Estimates, from a fitted model

Table. ML-estimated highest phonon frequency [cm⁻¹].
NaC8 1600
CuZrF6 680
Cs2CuAl(ON)6 (P21/c) 1800
WMnN2 660
Rb2Si2Pd 660
Mn4Li6K6S13 460
CaBa3P2O9 1000
Ir2SmGe2 280
PtRe2O8 1000
Ca0.9Eu0.1As (P-62m) 280
TaTi3O4 610
BaIn2 (C2/c) 140
BaPtF4 530
Zr3Na14Rb2O14 640
AlHN2 2700
NaPO2 1000
BaCs4P2 (R-3m) 220
CrTe3Sn (R-3) 250
CuO2Au 620
Rb2Ga2Cl6 360
Ca4BaS5 290
Fe0.3Mn0.7CO3 1500
K2V4PbO12 990
CrEu2IN2 (P2_1/m) 610
Sn0.49Zr0.51SiO4 1000
Co2Sr3TeO9 (P-62c) 720
Li0.6Sn1.94Ni0.06As2 (R-3m) 290
Rb2TeCl5.4Br0.6 (Fm-3m) 300
Mo8Lu 290
As3Cl2F16 850
Ca5Cr3Cu2O16 910
CsClO2F2 930